compound & symmetry & case & functional & median velocity of the phonons responsible for heat conduction [km/s] \\
\hline
Ag$_{2}$LaAsS$_{4}$ & I-4 & T/K = 300 & ML-r²SCAN & 1.46 \\
SrC2O2N2 & R-3c & at 300 K & ML-r²SCAN & 2.50 \\
natroxalate (Na$_{2}$C$_{2}$O$_{4}$) & - & T/K = 300 & ML-r²SCAN & 2.77 \\
Cd3Sb3Se2S4Br3 & P21/c & at 300 K & ML-r²SCAN & 1.37 \\
SrCa$_{2}$SnS$_{4}$ & P2/m & T/K = 300 & ML-r2SCAN+rVV10 & 2.46 \\
Ca$_{4}$Ga$_{2}$O$_{7}$ & Cmce & T/K = 300 & ML-r2SCAN+U & 3.20 \\
Zn2AlN2F & Pnma & at 300 K & ML-r²SCAN & 2.82 \\
MnCoF$_{4}$ & Cmmm & T/K = 300 & ML-r2SCAN+U & 2.91 \\
LiSbO$_{2}$ & R-3m & T/K = 300 & ML-r2SCAN+U & 2.98 \\
YAlSe$_{3}$ & Cmc2$_{1}$ & T/K = 300 & ML-r²SCAN & 1.89 \\
La$_{4}$N$_{2}$S$_{3}$ & C2/c & T/K = 300 & ML-r²SCAN & 2.35 \\
In$_{2}$Ni$_{4}$Bi$_{4}$S$_{13}$ & P-42m & T/K = 300 & ML-r2SCAN+rVV10 & 1.68 \\
Ca7MgBi8IBr7O16 & Cmcm & at 300 K & ML-r²SCAN & 1.71 \\
Sr$_{2}$As$_{2}$O$_{7}$ & Imma & T/K = 300 & ML-r²SCAN & 3.39 \\
MgRh$_{2}$Te$_{2}$Se$_{2}$ & C2/m & T/K = 300 & ML-r²SCAN & 2.08 \\
Ba$_{3}$Fe$_{2}$WS$_{9}$ & P6$_{3}$mc & T/K = 300 & ML-r2SCAN+U & 1.94 \\
CaMnGe$_{2}$O$_{6}$ & P2$_{1}$/c & T/K = 300 & ML-r²SCAN & 3.11 \\
MgTi2O2(AsO4)2 & P21/c & at 300 K & ML-r²SCAN & 3.26 \\
Hg(AsF$_{6}$)$_{2}$ & P-1 & T/K = 300 & ML-r2SCAN+rVV10 & 1.42 \\
Na$_{5}$NiO$_{4}$ & Pmn2$_{1}$ & T/K = 300 & ML-r2SCAN+U & 2.87 \\
AgBi$_{2}$RuO$_{6}$ & R3 & T/K = 300 & ML-r²SCAN & 1.70 \\
Zn$_{3}$Sn$_{6}$As$_{11}$P$_{3}$Se$_{3}$ & Cc & T/K = 300 & ML-r²SCAN & 1.83 \\
kesterite Ag$_{2}$ZnSiS$_{4}$ & - & T/K = 300 & ML-r²SCAN & 1.58 \\
KInO$_{4}$ & Pbcn & T/K = 300 & ML-r2SCAN+U & 2.14 \\
Cd$_{2}$C$_{2}$O$_{4}$ & P2$_{1}$/c & T/K = 300 & ML-r²SCAN & 2.18 \\
Ca$_{3}$BiO$_{3}$Br$_{3}$ & Pnma & T/K = 300 & ML-r²SCAN & 1.41 \\
CaCo(GeO$_{3}$)$_{2}$ & R-3 & T/K = 300 & ML-r2SCAN+U & 3.50 \\
Tl$_{2}$GeCl$_{6}$ & Fm-3m & T/K = 300 & ML-r2SCAN+rVV10 & 1.42 \\
RbBPO$_{4}$F & Cc & T/K = 300 & ML-r²SCAN & 2.58 \\
HgGa$_{2}$TeS$_{3}$ & P1 & T/K = 300 & ML-r²SCAN & 1.70 \\
In3Ga3Ag3Te4Au3Se8 & P3 & at 300 K & ML-r2SCAN+rVV10 & 1.156 \\
Ti$_{2}$MnSrO$_{6}$ & P2$_{1}$/c & T/K = 300 & ML-r2SCAN+U & 3.51 \\